Estimates, from a fitted model

For each compound: ML-estimated Young's modulus [GPa]; ML-estimated highest optical phonon frequency [cm⁻¹]
Ru3Ge = 277 238
LaAl₁.₁₉Ge₀.₈₁ = 119 347
PrIrC₂ (Amm2, No. 38) = 178 1105
La0.01Eu0.99O0.96 = 138 218
Y₂Cr₂C₃ = 188 783
Y0.97Sr0.03CrO3 = 259 703
SnPt₅ (R32, No. 155) = 159 188
VFeSbO₆ = 253 803
Yb₂Ge₂S₇ = 60 434
Re₂P₄H₂C₂O₁₅ = 34.7 2226
V2AlS = 189 451
Zr2P3 = 178 394
InAg₃F₆ = 32.7 496
ZrNbTaTiVC₅ (Fm3̄m, No. 225) = 464 731
HfPdSb = 102 198
Mg₀.₅₁Nb₀.₄₉B₂ = 407 858
Ti₀.₈₁Fe₀.₁₉ = 136 279
IH₆C₄N₃ = 15.5 3250
Ti₀.₆₆Ta₀.₃₃V₀.₀₀₄Fe₀.₀₀₆C = 503 706
ZrAsNb = 226 287
Ti₆SiC₄I = 252 694
Fm-3m HfN0.0485C0.9215 = 455 552
Nb₂TeNi₄Sb₄ = 142 276
Zr₀.₉Fe₆Si₀.₇₅Sn₅.₂₅ = 168 326